Machine-learning estimates, not calculations

Cmcm LaRh (010) on an I$\bar{4}$2d CuInTe$_2$ (103) substrate
functional: ML-predicted r2SCAN+rVV10
remark: this method failed a lab check: work of separation
ideal work of separation (W$_{sep}$): 1.4 J m-2

Pt (001)/Ta-terminated TaB$_2$ (0001)
functional: ML-predicted r2SCAN+rVV10
remark: this method has passed no lab check, and failed one on pairs that react
separation work: 6.8 J m-2

I4/mmm Pt$_2$Si (100) on a P6$_3$/mmc PdTe (10$\bar{1}$0) substrate
functional: ML-predicted r2SCAN+rVV10
ideal work of separation (W$_{sep}$): 1.5 J m-2

I4/mmm Pt2Si(101) on P2/c ScNbO4(010)
functional: ML-predicted r2SCAN+rVV10
remark: this method failed a lab check: work of separation
ideal work of separation (W$_{sep}$): 0.7 J m-2

Pm-3m Ni3Ge(110) on I4/mcm Zr2Si(101)
functional: ML-predicted r2SCAN+rVV10
ideal work of separation (W$_{sep}$): 4.5 J m-2

P6/mmm TaB$_2$ (10$\bar{1}$1) on a R$\bar{3}$m CdCN$_2$ (01$\bar{1}$2) substrate
functional: ML-predicted r2SCAN+rVV10
remark: this method failed a lab check: work of separation
ideal work of separation (W$_{sep}$): 1.1 J m-2

Cr(110) on ReB2(11−20) (rhenium diboride structure)
functional: ML-predicted r2SCAN+rVV10
remark: this method has passed no lab check, and failed one on pairs that react
separation work: 4.9 J m-2

Pm$\bar{3}$m MgAu (110) on a P6$_2$22 NbSi$_2$ (10$\bar{1}$0) substrate
functional: ML-predicted r2SCAN+rVV10
ideal work of separation (W$_{sep}$): 2.2 J m-2